Calculated results with some random noise added

According to approximate HSE06, C on the O sublattice next to the C-on-O substitution in monoclinic HfO2 (remark: a level of C_O–C_O may be missing) has a +1/0 level below the conduction band minimum of 2.11 eV.
At the approximate HSE06 level, the S_C-V_C pair in 4H-SiC (P63mc) (remark: S_C–v_C(+4) may not be converged) shows a thermodynamic +4/+3 level above the valence band of 0.76 eV.
According to approximate HSE06, the Ge_Si-Zn_Si complex in silicon has a transition level above valence band (0/-1) of -0.22 eV.
According to approximate HSE06, the first-neighbour pair formed by the Si_Al substitutional defect and Ge on the Al sublattice in α-Al2O3 has a binding energy for E_F pinned at mid-gap of -0.39 eV.